Estimates, from a fitted model

# ML-estimated band gap [eV]; ML-estimated thermal conductivity [W/(m K)]; ML-estimated bulk modulus [GPa]
BiAuSCl<sub>2</sub>: 1.82, 0.66, 36.8
Nd<sub>7</sub>VS<sub>8</sub>O<sub>4</sub> [Pbam]: 1.40, 1.3, 90
LaSBrO<sub>3</sub>: 5.53, 2.2, 48.8
InSnO<sub>3</sub> (indium tin oxide) [Ia-3]: 2.46, 5.5, 132
Sm<sub>2</sub>Zr<sub>0.75</sub>Ti<sub>0.25</sub>ZnO<sub>6</sub>: 3.85, 2.0, 158
KScSe<sub>2</sub> (potassium scandium selenide): 2.43, 2.7, 44.4
Sr2GdTa0.3As0.7O6: 4.58, 1.9, 124
K<sub>2</sub>Sn<sub>8</sub>Se<sub>3</sub> (potassium tin selenide): 0.78, 6.2, 29.5
Tl<sub>3</sub>Au<sub>0.51</sub>Bi<sub>1.49</sub>Cl<sub>9</sub> (thallium gold bismuth chloride): 2.31, 0.33, 21.4
Rb<sub>2</sub>Ga<sub>3</sub>PdBr<sub>15</sub> (rubidium gallium palladium bromide): 2.22, 0.60, 10.1
TlCrO<sub>0.45</sub>Se<sub>2.55</sub>: 0.62, 0.8, 43.2
ScBa<sub>6</sub>B<sub>3</sub>S<sub>12</sub> [P2<sub>1</sub>/c]: 2.95, 0.9, 39.4
Pr2S0.2Te0.8O2: 2.48, 2.8, 87
La<sub>0.1</sub>Ga<sub>0.9</sub>Se (lanthanum gallium selenide) [P-6m2]: 1.93, 3.2, 39.5
Al0.83Mn0.17N: 4.49, 13, 187
Na<sub>2</sub>Hg<sub>3</sub>O<sub>4</sub> (sodium mercury oxide): 2.37, 1.9, 43.5